Task: estimate the ML-r²SCAN+rVV10 with HSE06 band edges result for Ir on Al's site in InAl2Sb3 in Cc (remark: further charges may be stable).
Answer: (1+/0) charge transition level above the VBM 0.30 eV

Q: What does ML-r²SCAN with HSE06 band edges give for Tb on Al's site in AlN in P63mc (remark: further charges may be stable; 4f levels left out)?
A: The (1+/0) charge transition level above the VBM is 0.39 eV.

Task: estimate the ML-DD-RSH-CAM result for O vacancy in Ba3Sr6Mg2ZnO12 in P3 (remark: further charges may be stable).
Answer: (1+/0) charge transition level above the VBM 4.47 eV

Task: estimate the ML-r²SCAN with HSE06 band edges result for W on Nb's site in AcNbO4 in C2/c (remark: further charges may be stable).
Answer: (1+/0) charge transition level above the VBM 4.19 eV

Q: What does ML-hybrid DFT (HSE06) give for interstitial O in BaGe(AsO4)2 in P-1 (remark: further charges may be stable)?
A: The (1+/0) charge transition level above the VBM is 1.86 eV.

Q: What does ML-hybrid DFT (HSE06) give for a vacancy on the sulfur sublattice (V_S) in triclinic Si20H14S2 in P1 (remark: further charges may be stable)?
A: The (1+/0) charge transition level above the VBM is 0.32 eV.

Q: What does ML-DD-RSH-CAM give for interstitial magnesium (Mg_i) in orthorhombic ordered MgSe0.5S0.5 in Pmmn (remark: further charges may be stable)?
A: The (1+/0) charge transition level above the VBM is 3.50 eV.

Task: estimate the ML-DD-RSH-CAM result for a strontium-on-silver substitution (Sr_Ag) in rhombohedral K3Ag3As2 in R-3m (remark: further charges may be stable).
Answer: (1+/0) charge transition level above the VBM 1.66 eV

Q: What does ML-r²SCAN with HSE06 band edges give for a vacancy on the oxygen sublattice (V_O) in tetragonal lithium strontium germanate in I-42m (remark: further charges may be stable)?
A: The (1+/0) charge transition level above the VBM is 2.45 eV.

Q: What does ML-hybrid DFT (HSE06) give for a nitrogen-on-oxygen substitution (N_O) in orthorhombic yttrium orthovanadate in Cmcm (remark: further charges may be stable)?
A: The (1+/0) charge transition level above the VBM is 1.35 eV.

Task: estimate the ML-r²SCAN+rVV10 with HSE06 band edges result for a vacancy on the carbon sublattice (V_C) in triclinic C8H26O4Pt2 in P-1 (remark: further charges may be stable).
Answer: (1+/0) charge transition level above the VBM 0.62 eV

Q: What does ML-r²SCAN+rVV10 with HSE06 band edges give for a europium-on-cadmium substitution (Eu_Cd) in tetragonal ordered Mg0.5Cd0.5Se in P-4m2 (remark: further charges may be stable)?
A: The (1+/0) charge transition level above the VBM is 0.71 eV.

Task: estimate the ML-hybrid DFT (HSE06) result for a nitrogen-on-oxygen substitution (N_O) in tetragonal Ba2OSe in P4/nmm (remark: further charges may be stable).
Answer: (1+/0) charge transition level above the VBM 0.94 eV

Task: estimate the ML-r²SCAN with HSE06 band edges result for Pr on Cd's site in CdSO4 in I41/a (remark: further charges may be stable; 4f levels left out).
Answer: (1+/0) charge transition level above the VBM 4.67 eV

Task: estimate the ML-r²SCAN+rVV10 with HSE06 band edges result for a tellurium-on-phosphorus substitution (Te_P) in hexagonal ordered Sr0.5Ca0.5P in P-62m (remark: further charges may be stable).
Answer: (1+/0) charge transition level above the VBM 0.27 eV

Task: estimate the ML-r²SCAN+rVV10 with HSE06 band edges result for Zr on Mg's site in Mg3ZnSe4 in P-43m (remark: further charges may be stable).
Answer: (1+/0) charge transition level above the VBM 2.61 eV

Q: What does ML-r²SCAN+rVV10 with HSE06 band edges give for a tellurium-on-zinc antisite defect (Te_Zn) in monoclinic ordered Mg0.5Zn0.5Te in Cm (remark: further charges may be stable)?
A: The (1+/0) charge transition level above the VBM is 0.62 eV.

Task: estimate the ML-DD-RSH-CAM result for a chromium-on-dysprosium substitution (Cr_Dy) in rhombohedral NaDySe2 in R-3m (remark: further charges may be stable; 4f levels left out).
Answer: (1+/0) charge transition level above the VBM 0.01 eV

Task: estimate the ML-r²SCAN with HSE06 band edges result for an aluminum substitutional (Al_Si) in hexagonal silicon in P6_3/mmc (remark: further charges may be stable).
Answer: (1+/0) charge transition level above the VBM 0.01 eV

Q: What does ML-r²SCAN with HSE06 band edges give for a vacancy on the cadmium sublattice (V_Cd) in monoclinic MgCd2Se3 in Cc (remark: further charges may be stable)?
A: The (1+/0) charge transition level above the VBM is 0.43 eV.

Q: What does ML-hybrid DFT (HSE06) give for a boron-on-silicon substitution (B_Si) in tetragonal SiAs4S8 in I-4 (remark: further charges may be stable)?
A: The (1+/0) charge transition level above the VBM is 0.42 eV.

Task: estimate the ML-DD-RSH-CAM result for a praseodymium-on-magnesium substitution (Pr_Mg) in monoclinic AgMgGaSe3 in Cm (remark: further charges may be stable; 4f levels left out).
Answer: (1+/0) charge transition level above the VBM 1.72 eV

Task: estimate the ML-DD-RSH-CAM result for Cr on Sc's site in CsScMo2O8 in P-3m1 (remark: further charges may be stable).
Answer: (1+/0) charge transition level above the VBM 1.86 eV

Task: estimate the ML-DD-RSH-CAM result for an antimony-on-germanium substitution (Sb_Ge) in monoclinic magnesium metagermanate in C2/c (remark: further charges may be stable).
Answer: (1+/0) charge transition level above the VBM 4.66 eV

Q: What does ML-hybrid DFT (HSE06) give for a Ho-on-C substitution in AgC3O2N4H3 in P-1 (remark: further charges may be stable; 4f levels left out)?
A: The (1+/0) charge transition level above the VBM is 1.07 eV.

Task: estimate the ML-hybrid DFT (HSE06) result for a hydrogen-on-oxygen substitution (H_O) in monoclinic palladium selenite in C2/m (remark: further charges may be stable).
Answer: (1+/0) charge transition level above the VBM 0.99 eV

Q: What does ML-hybrid DFT (HSE06) give for a gallium-on-silicon substitution (Ga_Si) in tetragonal tricadmium silicate in P4/nmm (remark: further charges may be stable)?
A: The (1+/0) charge transition level above the VBM is 0.27 eV.

Task: estimate the ML-r²SCAN+rVV10 with HSE06 band edges result for interstitial H in MgMoTeO6 in P21212 (remark: further charges may be stable).
Answer: (1+/0) charge transition level above the VBM 3.00 eV

Task: estimate the ML-r²SCAN+rVV10 with HSE06 band edges result for a silicon-on-antimony substitution (Si_Sb) in monoclinic SbAsO3 in P2_1/c (remark: further charges may be stable).
Answer: (1+/0) charge transition level above the VBM 2.20 eV

Q: What does ML-hybrid DFT (HSE06) give for interstitial fluorine (F_i) in monoclinic Rb3LiH2ClF in P2/m (remark: further charges may be stable)?
A: The (1+/0) charge transition level above the VBM is 1.16 eV.

Q: What does ML-r²SCAN with HSE06 band edges give for a vacancy on the tellurium sublattice (V_Te) in monoclinic BaMo2TeO9 in P2_1 (remark: further charges may be stable)?
A: The (1+/0) charge transition level above the VBM is 1.44 eV.

Task: estimate the ML-DD-RSH-CAM result for O on N's site in Ca3VN3 in Cmcm (remark: further charges may be stable).
Answer: (1+/0) charge transition level above the VBM 1.31 eV